| formula | theory | remark | E_form [eV/atom] |
|---|---|---|---|
| amorphous Ni72Si15W13 | ML-r2SCAN | a learned potential made the glass | -0.1 |
| glassy In–Zn–Mg–O (21.4 at.% In, 16.5 at.% Zn, 6.7 at.% Mg and 55.4 at.% O) | ML-r2SCAN+rVV10 | a learned potential made the glass | -1.8 |
| glassy Si–Al–Zr–O–N (28.3 at.% Si, 8.8 at.% Al, 2.8 at.% Zr, 29.4 at.% O and 30.6 at.% N) | ML-r2SCAN+rVV10 | a learned potential made the glass | -2.0 |
| glassy Sn–Zr–O–N (24.8 at.% Sn, 13.9 at.% Zr, 28.8 at.% O and 32.5 at.% N) | ML-r2SCAN+rVV10 | a learned potential made the glass | -1.5 |
| glassy B–P–O (27.7 at.% B, 8.8 at.% P and 63.5 at.% O) | ML-r2SCAN+rVV10 | a learned potential made the glass | -2.5 |
| glassy SiC:H (18 at.% Si, 71 at.% C and 11 at.% H, mass density 2.221 g cm⁻³) | ML-r2SCAN+rVV10 | a learned potential made the glass | 0.4 |
| glassy Si–Li–Hf–O (23.4 at.% Si, 8.7 at.% Li, 5.6 at.% Hf and 62.3 at.% O) | ML-r2SCAN+rVV10 | a learned potential made the glass | -3.0 |
| non-crystalline FeCrB (atomic ratio Fe:Cr:B = 76:12:12) | ML-r2SCAN | a learned potential made the glass | 0.1 |
| glassy Ti–Ta–Ca–O (22.3 at.% Ti, 6.8 at.% Ta, 4.7 at.% Ca and 66.2 at.% O) | ML-r2SCAN+rVV10 | a learned potential made the glass | -3.3 |
| amorphous Si81In19 oxide | ML-r2SCAN+rVV10 | a learned potential made the glass | -2.7 |
| glassy GeSbS (atomic ratio Ge:Sb:S = 43:18:39) | ML-r2SCAN+rVV10 | a learned potential made the glass | -0.1 |
| glassy Ge–Si–Y–O (14.8 at.% Ge, 13.1 at.% Si, 6.5 at.% Y and 65.6 at.% O) | ML-r2SCAN+rVV10 | a learned potential made the glass | -2.6 |
| glassy Si–La–B–O (18.5 at.% Si, 10.2 at.% La, 7.6 at.% B and 63.7 at.% O) | ML-r2SCAN+rVV10 | a learned potential made the glass | -3.1 |
| amorphous Si49La27Zr24 oxide | ML-r2SCAN+rVV10 | a learned potential made the glass | -3.4 |
| glassy B–Si–O (34.4 at.% B, 4.7 at.% Si and 60.9 at.% O) | ML-r2SCAN+rVV10 | a learned potential made the glass | -2.6 |
| amorphous Ge58Zr42 oxide | ML-r2SCAN+rVV10 | a learned potential made the glass | -2.5 |